Estimates, from a fitted model

For each compound: ML-estimated enthalpy of formation [eV/atom]; ML-estimated melting temperature [K]; ML-estimated thermal conductivity k [W/m·K]; ML-estimated Debye temperature [kelvin]
AlK9Se3O12: -1.90 1028 1.0 285
AuZr: -0.59 1896 37 267
Sm3ClO4: -3.67 2235 3.3 327
ScH3 (scandium trihydride): -0.52 1218 12 708
Ge4Se3: -0.22 745 1.4 218
WSrF6: -3.19 970 1.7 266
Ir4Cr2O11: -1.27 1876 19 467
Ti0.96V0.04Te2: -0.75 1394 4.6 195